Surrogate-model predictions for real and hypothetical materials (not first-principles results)

- CdNi2Fe(PO4)3(110) surface [Imma]: ML-r2SCAN+U surface energy 0.9 J/m²
- film of orthorhombic NbB(010) on rhombohedral MgTiO3(01-12): ML-r2SCAN+rVV10 with HSE06 band edges (remark: this method failed a lab check) n-type Schottky barrier 1.0 eV
- RbNa(BH4)2 [Cmc2_1]: ML-DFT-r2SCAN electron effective mass 0.8 m₀
- Ti5Mo5Cr2 [C2/m]: ML-DFT-r2SCAN plasma frequency ωp 3.0 eV
- AgPdCrO4 [Pnma]: ML-r2SCAN+U modulus of elasticity in shear 55 GPa
- C17H11FN4O3S2 [P-1]: ML-DFT-r2SCAN predicted E_gap 2.2 eV
- Cu3Ir4(103) surface [I4/mmm]: ML-DFT-r2SCAN surface energy 2.2 J/m²
- C11H19NO [P2_1]: ML-DFT-HSE06 predicted E_gap 5.6 eV
- GaBiSb4Se9 [P-1]: ML-r2SCAN+rVV10 ΔEf -0.4 eV atom⁻¹
- As4Sr2S(0001) surface [R-3m]: ML-r2SCAN+D4 surface energy 0.3 J/m²
- Zr5HgPbB8 [I4/mmm]: ML-DFT-r2SCAN ΔEf -0.8 eV atom⁻¹
- amorphous Fe80Co16Hf4: ML-DFT-r2SCAN (remark: a learned potential made the glass) volumetric mass density 8.3 g cm⁻³
- K2S3 [Pnma]: ML-r2SCAN+rVV10 κL (avg., isotopically pure, 300 K, r2SCAN-BTE) 0.9 W m⁻¹ K⁻¹
- Cu4Te2BrCl(001) surface [I-42m]: ML-r2SCAN+rVV10 work function 5.4 eV
- W3ZnSi3(001) surface [Cmcm]: ML-DFT-r2SCAN surface energy 2.0 J/m²
- orthorhombic CuTe(001)/tetragonal Cu2CdSnTe4(001): ML-r2SCAN+rVV10 (remark: this method failed a lab check) work of separation 0.3 J/m²
- K2Ag2SnS4 [Fddd], Ag vacancy diffusion, ion charge: 1, path: the easiest: ML-HSE06 on a learned potential's paths migration barrier 0.8 eV
- ScGa3N4 [Cm], Ge(i): an ML model of the study of a defect (r2SCAN, against HSE06's band edges) (remark: further charges may be stable) defect formation energy at mid-gap under the most favorable growth conditions 4.3 eV
- Pd3Nb12Si4 [P-3]: ML-DFT-r2SCAN ΔEf -0.4 eV atom⁻¹
- orthorhombic AlGaN2(100) [wurtzite (11-20)] grown on hexagonal CdSe(10-10), fit 2: ML-r2SCAN+rVV10 with HSE06 band edges valence band lineup (AlGaN2 measured from CdSe) -1.0 eV
- tetragonal ZrO2(100) grown on cubic ZnSe(110): ML-r2SCAN+rVV10 with HSE06 band edges valence band lineup (ZrO2 measured from ZnSe) -2.7 eV
- amorphous 54Ta2O5·24Nb2O5·22La2O3: ML-r2SCAN with HSE06's shift (remark: a learned potential made the glass; this method failed a lab check) predicted optical gap E_opt from Tauc extrapolation 4.5 eV
- Co(0001) on LaGaO3(100) (orthorhombic perovskite structure): ML-r2SCAN+rVV10 (remark: this method failed a lab check) work of separation 1.6 J/m²
- Si(111)–WN interface: ML-DFT-r2SCAN interface energy E_int -1.7 J/m²